Predictions of a model fitted to DFT for materials that may not exist (not simulated directly).

According to ML-r2SCAN meta-GGA, tetragonal Sr24Co9Re2Ag6W18 (#107) has an estimated bandgap of 0.00 eV.

According to ML-HSE06 + SOC, the GaAs/In0.1875Ga0.8125As0.75Sb0.25 interface grown on GaAs(001) (remark: this method failed a lab check) has a CBO (In0.1875Ga0.8125As0.75Sb0.25 − GaAs) of -0.12 eV.

At the ML model of the study of a defect (r²SCAN, against HSE06's band edges) level, an interstitial O atom (O_{i}) in cotunnite-type CaF2 (remark: further charges may be stable) shows a defect formation energy for a midgap Fermi level, minimized over the allowed atomic chemical potentials of 3.71 eV.

According to ML-r²SCAN+rVV10, tetragonal Sc2CoSb3 (#99) has an estimated bandgap of 0.00 eV.

According to ML-r²SCAN+rVV10, the TaN-ended Ta2N(−12−11)/Pt3Sn(111) interface (remark: this method failed a lab check) has an interfacial work of separation of 4.02 J/m^2.

According to ML-r2SCAN meta-GGA, CaLu2O4 (Cmcm) has an effective mass of electrons of 0.69 m_e.

According to ML-HSE06 hybrid DFT, orthorhombic Y4TiSi2O9F6 (#63) has an estimated bandgap of 4.83 eV.

According to ML-r²SCAN+rVV10, β-TeO3(01-12) grown on fluorite ThO2(111) (remark: this method failed a lab check) has an interfacial work of separation of 1.36 J/m^2.

According to ML-r²SCAN+rVV10, Na3Ag9Te (P3m1) has a bulk modulus B of 60 GPa.

According to ML-r²SCAN+rVV10 with HSE06 band edges, the V(110)/monolayer WSSe (S side down) junction (remark: this method failed a lab check) has an n-SBH of 0.73 eV.

According to ML-r2SCAN meta-GGA, Ru2InGa4Al (Pnnm) has a formation energy per atom of -0.34 eV per atom.

At the ML-DD-RSH-CAM level, F at the Se position (F_{Se}) in monoclinic ordered CaSe0.2Te0.8 (#12) (remark: further charges may be stable) shows a donor level (+/0) above Ev of 2.60 eV.